{"compound": "Bi₂Te₃ monolayer/Pb(100)", "method": "ML-r2SCAN+rVV10", "unrelaxed work of separation W_sep [J m-2]": 0.4}
{"compound": "SnGe₉Si₆(100) slab", "space_group": "F4̄3m", "method": "ML-DFT-r2SCAN", "specific surface energy [J m-2]": 1.2}
{"compound": "LuScAl₂O₆", "space_group": "P2₁/m", "method": "ML-DFT-r2SCAN", "average linear thermal expansivity at T = 300 K [ppm/°C]": 7}
{"compound": "monolayer PtSe2 on HfTe2", "method": "ML-r2SCAN+rVV10", "unrelaxed work of separation W_sep [J m-2]": 0.2}